an ML model of a learned potential predicts that glassy YSiMgON (17.9 at.% Y, 17.1 at.% Si, 6.7 at.% Mg, 39.7 at.% O and 18.7 at.% N) has a density of 4.0 g/cm³.